Surrogate-model predictions for known or invented materials

crystal, space group, functional, α_e
Mg₁₈CaSe₁₄O₅, Pc, ML-r²SCAN, 1.14
Pr₄Li₅Si₄O₁₆F, I4̄, ML-r²SCAN, 3.65
BiZnO₅As, P1̄, ML-r²SCAN, 2.73
FeInZn₂N₂O₂, Cm, ML-r²SCAN, 0.70
Al2Mo3O12, P21/c, ML-r²SCAN, 6.8
WCa₃O₆, R3̄, ML-r²SCAN, 3.9
AgBeYCaTe₃O, Cmcm, ML-r2SCAN+rVV10 and r2SCAN, 1.29
ZrSr₃F₁₀, Cmcm, ML-r²SCAN, 15.8
Cd₅OS₄, I4̄m2, ML-r²SCAN, 0.56
RuAcRbCl₉, P1̄, ML-r2SCAN+rVV10 and r2SCAN, 5.4
Mg₃Ba₆TeSe₃O₉, R3̄, ML-r²SCAN, 2.80
ScKO₂, P6₃/mmc, ML-r²SCAN, 2.74
ZnTmNaSe₃, Cmcm, ML-r2SCAN+rVV10 and r2SCAN, 1.90
LaF₃, P4/nmm, ML-r²SCAN, 16.8
Ag2Mg29GeO32, Cmmm, ML-r²SCAN, 2.04
Mg₂BaAs₂, P3̄m1, ML-r2SCAN+rVV10 and r2SCAN, 0.91
Sr₂Na₃TeSeClF₈, P4mm, ML-r²SCAN, 7.3
GaLiSiO₄, P3̄, ML-r²SCAN, 1.97
LiSiON, Pca2₁, ML-r²SCAN, 1.44
RbH₂PO₄, Fdd2, ML-r²SCAN, 3.34
GdLaS₃, C2, ML-r²SCAN, 1.58
CsK₄Rb₄As₂Au₅, R3̄m, ML-r²SCAN, 1.61
ScAgO₂, P6₃/mmc, ML-r²SCAN, 1.27
FeGaON, Pca21, ML-r²SCAN, 0.76